crystal  space group  method  vibrational free energy F_vib at T = 600 K [meV/atom]
trigonal InFeWO₆  P3̄1c  ML-r²SCAN  -41
monoclinic SrCrP₂O₇  P2₁/c  ML-r2SCAN+U  -14
rhombohedral Na₂Hf(BO₃)₂  R3̄  ML-r²SCAN  -18
triclinic Rb₃Sr₄YTe₆Au₄  P1  ML-r2SCAN+rVV10  -270
orthorhombic Fr₆MgTl₂Pd₃O₈  Pca2₁  ML-r2SCAN+U  -180
tetragonal RbAgSe₂  P4/mbm  ML-r2SCAN+rVV10  -235
olivine MgFeSiO₄  -  ML-r2SCAN+U  -10
orthorhombic Ba₃MgO₄  Pmmm  ML-r²SCAN  -133
trigonal SrVPtO₆  P3̄1c  ML-r²SCAN  -57
monoclinic Sr₂ZnHfO₅  P2  ML-r²SCAN  -88
VW3  Pm-3m  ML-r²SCAN  -132
CuC2Se2O6F6  P-1  ML-r2SCAN+rVV10  -41
Mg2VB  Fm-3m  ML-r²SCAN  -68
orthorhombic TaNiB₂  Pnma  ML-r²SCAN  -28
Co5TiSe8  F-43m  ML-r²SCAN  -132
cubic La₆Lu₂MgCdS₁₄  Fm3̄m  ML-r²SCAN  -159